Estimates, from a fitted model

Columns: ML-estimated band gap [eV]; ML-estimated static relative permittivity; ML-estimated energy of formation [eV/atom]; ML-estimated room-temperature thermal conductivity [W/(m K)]; ML-estimated volume per atom V₀ [Å³ per atom]
BiFe0.8Ni0.2O3: 2.22, 36.0, -1.45, 2.48, 13.02
K0.5Rb0.5HgI3: 2.60, 9.6, -0.87, 0.263, 42.8
Tm2HfGeSe5S2: 1.28, 17.0, -1.49, 0.87, 23.7
Cs2AgBi0.14Sb0.86Br6: 2.14, 13.4, -1.23, 0.365, 35.8
double perovskite Cs2NaHoCl6: 7.04, 7.4, -2.50, 0.77, 30.8
AlSb2H15C5Cl4: 3.76, 4.72, -0.31, 1.37, 14.12
BiBrO0.2Se0.8: 1.47, 48.8, -0.64, 0.61, 27.4
LaRbSe4Si: 2.97, 10.8, -1.50, 0.84, 30.0